Rough figures, taken from calculations and perturbed at random.

With exchange and correlation described by approximate r2SCAN with HSE06 band edges, the hole barrier for ZnO(000-1) with a TaRh3 overlayer (remark: this method failed its lab check) is about 2.60 eV.
The approximate r2SCAN with HSE06 band edges number for the hole barrier of Re2P on GaN(0001) (remark: this method failed its lab check) is about 2.70 eV.
Note on crystalline HfWC2 on amorphous HfO2 with 4.5 O/nm² between them (remark: a learned potential made the glass; doubtful): hole barrier with approximate r2SCAN with HSE06 band edges is 4.04 eV.
In the case of GaSb(110) with a TaPd2 overlayer (remark: this method failed its lab check), the hole barrier from approximate r2SCAN with HSE06 band edges is about 0.40 eV.
When orthorhombic PtGe2(010)/orthorhombic Ba3P4(010) (remark: this method failed a lab check: a barrier's change between two metals on one substrate) is treated with approximate r2SCAN+rVV10 with HSE06 band edges, the hole barrier is about 0.77 eV.
Method: approximate r2SCAN+rVV10 with HSE06 band edges; property: hole barrier; structure: rhombohedral PtTe(0001)/monoclinic AlNbO4(001) (remark: this method failed a lab check: a barrier's change between two metals on one substrate); value: about 2.99 eV.
If approximate r2SCAN with HSE06 band edges is used for Rh3Se8 on 3C-SiC(001) (remark: this method failed its lab check), the resulting hole barrier is 2.3 eV.
The approximate r2SCAN with HSE06 band edges prediction for the hole barrier of GaN(000-1) with a FeCo2Si overlayer (remark: this method failed its lab check) is 2.94 eV.
The approximate r2SCAN with HSE06 band edges number for the hole barrier of AlGaN2(000-1) with an YPt3 overlayer (remark: this method failed its lab check) is about 2.15 eV.
We report the approximate r2SCAN with HSE06 band edges hole barrier for InGaP2(001) with a TaSi2 overlayer (remark: this method failed a lab check: a barrier's change between two contacts on one III–V crystal; this method failed a lab check: a barrier's change between two nitrides or other such compounds on Si or Ge) as about 1.12 eV.
Modelling orthorhombic BaPd(010)/olivine-type BeAl2O4(010) (remark: this method failed a lab check: a barrier's change between two metals on one substrate) with approximate r2SCAN+rVV10 with HSE06 band edges, one finds that the hole barrier is about 5.1 eV.
Density functional theory with approximate r2SCAN with HSE06 band edges puts the hole barrier for a crystalline AgZr gate electrode on a-HfO2 (remark: a learned potential made the glass; doubtful) at about 4.16 eV.
For C15 YPt2(100)/tetragonal BaWO4(001) (remark: this method failed a lab check: a barrier's change between two metals on one substrate), the hole barrier at the approximate r2SCAN+rVV10 with HSE06 band edges level of theory is 4.9 eV.
The hole barrier obtained with approximate r2SCAN with HSE06 band edges for ZnO(0001) with a WSi2 overlayer (remark: this method failed its lab check) is about 2.72 eV.
The table lists the approximate r2SCAN+rVV10 with HSE06 band edges hole barrier for the Ru(10-11)/single-layer WSe2 junction (remark: this method failed a lab check: a barrier's change between two contacts, against spectra) as about 0.8 eV.
